Task: estimate the ML-DFT-r2SCAN result for tetragonal GeKLiO$_4$Sr [I-42m, tetragonal].
Answer: electron effective mass m* 0.45 m0

Task: estimate the ML-r2SCAN+rVV10 result for the orthorhombic Cs$_2$GeLi$_2$Te$_4$ (010) surface [Fmm2, orthorhombic].
Answer: VBM depth below vacuum 3.60 eV

Task: estimate the ML-DFT-r2SCAN result for monoclinic Fe$_4$LaMgRh$_6$Zn$_9$ [C2/m, monoclinic].
Answer: plasma energy ħω_p 3.10 eV

Task: estimate the ML-DFT-r2SCAN result for a neutral Mn vacancy defect in hexagonal Co$_3$MnTi$_2$ [P6$_3$/mmc, hexagonal] (Mn-rich limit).
Answer: formation energy E$_f$ 2.24 eV

Q: What does ML-r2SCAN+rVV10 give for the (301) surface of Ta5Te4 [I4/m]?
A: The surface energy is 0.74 J/m^2.

Task: estimate the ML model of a learned potential result for amorphous Si67La29Ti4 oxynitride with 35% N.
Answer: ρ$_{mass}$ 4.00 g cm⁻³

Q: What does ML-DFT-r2SCAN give for tetragonal AgCd$_2$InS$_4$ [I-42m, tetragonal] (T = 300 K)?
A: The lattice thermal conductivity without isotope scattering is 2.14 W/(m K).

Task: estimate the ML-r2SCAN+U result for orthorhombic MnO$_5$PRb [Pna2$_1$, orthorhombic].
Answer: bulk modulus B 81 GPa

Task: estimate the ML-r2SCAN+U result for orthorhombic NbO$_4$Sb [Pnc2, orthorhombic].
Answer: electron effective mass m* 2.63 m0

Task: estimate the ML-DFT-HSE06 result for Mg-site Cu in orthorhombic Mg$_2$N$_3$P [Cmc2$_1$, orthorhombic] (remark: further charges may be stable).
Answer: (0/-1) charge transition level above the VBM 1.69 eV

Q: What does ML-DFT-r2SCAN give for the tetragonal BaGdPt$_2$ (111) surface [P4/mmm, tetragonal]?
A: The work function φ is 2.67 eV.

Task: estimate the ML-DFT-HSE06 result for the orthorhombic indium gallium zinc oxide (001) surface [Cmcm, orthorhombic] (from the bulk band edges).
Answer: VBM depth below vacuum 6.78 eV

Q: What does ML-DFT-r2SCAN give for the orthorhombic OZn$_6$ (010) surface [P222$_1$, orthorhombic]?
A: The work function φ is 4.29 eV.

Task: estimate the ML-r2SCAN+U result for rhombohedral Ag$_2$Ge$_2$MnO$_6$ [R-3, rhombohedral].
Answer: predicted electronic band gap 0.77 eV

Task: estimate the ML-HSE06 on a learned potential's paths result for Sr vacancy hopping in trigonal In$_6$O$_{11}$Sr$_3$ [P-3m1, trigonal] (ion charge: 2, path: the easiest).
Answer: migration energy barrier 1.71 eV

Task: estimate the ML-PBEsol + SOC result for FeIr3 [Pm-3m].
Answer: electrical resistivity at 300 K 24.3 micro-ohm cm